Estimates for ideal, clean interfaces

[estimated r2SCAN+rVV10] Ta5Si3(110) (I4/mcm)/Ti3Se4(10-10) (P63/m): separation work = 2.2 J/m²
[estimated r2SCAN+rVV10] TaN(100) (Fm-3m)/LaGa2(10-11) (P6/mmm): separation work = 1.7 J/m²